Estimated by a model fitted to DFT

LaMg(110) [Pm3̄m]/Sb₂Se₃(100) [Pnma] stack; surrogate r2SCAN+rVV10 (remark: this method failed a lab check: work of separation); work of separation 2.32 J/m²
CrB(111) [Cmcm]/CaPtO₃(010) [Cmcm] stack; surrogate r2SCAN+rVV10 (remark: this method failed a lab check: work of separation); work of separation 2.27 J/m²
SrCO₃(001) [Pnma]/K₂SO₄(100) [Pnma] stack; surrogate r2SCAN+rVV10; work of separation 0.78 J/m²
W₅Si₃(110) [I4/mcm]/Ta₂C(011̄1) [P3̄m1] stack; surrogate r2SCAN+rVV10; work of separation 4.19 J/m²
Ti₅Si₃(101̄1) [P6₃/mcm]/LiI(111) [Fm3̄m] stack; surrogate r2SCAN+rVV10 (remark: this method failed a lab check: work of separation); work of separation 0.92 J/m²
P6/mmm NbAu2(11-20) on Cmc21 Sr2Nb2O7(010); surrogate r2SCAN+rVV10 (remark: this method failed a lab check: work of separation); work of separation 1.3 J/m²
Cmcm ScSi(111) on P-6m2 MoC(11-20); surrogate r2SCAN+rVV10; work of separation 3.8 J/m²
Fm-3m MnS(100) on I4/mmm Ca4As2O(001); surrogate r2SCAN+rVV10; work of separation 0.71 J/m²
CaAg(001) [Cmcm]/MoP₂(010) [Cmc2₁] stack; surrogate r2SCAN+rVV10; work of separation 1.88 J/m²
YPt₂(111) [Fd3̄m]/MoP(0001) [P6̄m2] stack; surrogate r2SCAN+rVV10; work of separation 4.2 J/m²
CoB(001) [Pnma]/Ti₆O(0001) [P3̄1c] stack; surrogate r2SCAN+rVV10; work of separation 6.4 J/m²
LaBi(100) [Fm3̄m]/W(110) [Im3̄m] stack; surrogate r2SCAN+rVV10; work of separation 2.29 J/m²
Ca(001) on rock salt-structured CaO(110); surrogate r2SCAN+rVV10 (remark: this method failed a lab check: a work of adhesion's change between two substrates); work of separation 1.36 J/m²
I4/mmm Mn2Au(103) on I-43d Cu15Si4(110); surrogate r2SCAN+rVV10; work of separation 2.72 J/m²
NbN(101̄0) [P6̄m2]/GeS(001) [Pnma] stack; surrogate r2SCAN+rVV10 (remark: this method failed a lab check: work of separation); work of separation 0.63 J/m²
Pm-3m ThRh3(100) on I41/amd Mo2N(100); surrogate r2SCAN+rVV10; work of separation 5.11 J/m²